{"compound": "CuAu(101) bonded to orthorhombic perovskite-structured YAlO3(100)", "method": "ML-r2SCAN+rVV10", "remark": "this method failed a lab check", "work of separation [J/m²]": 1.09}
{"compound": "Co(0001) on YVO4(100) (zircon structure)", "method": "ML-r2SCAN+rVV10", "remark": "this method failed a lab check", "work of separation [J/m²]": 0.95}
{"compound": "Pb(001) bonded to fluorite-structured CaF2(110)", "method": "ML-r2SCAN+rVV10", "remark": "this method failed a lab check", "work of separation [J/m²]": 0.30}
{"compound": "Mo(110) on Ta-ended TaB2(0001) (aluminium diboride structure)", "method": "ML-r2SCAN+rVV10", "remark": "this method failed a lab check", "work of separation [J/m²]": 5.82}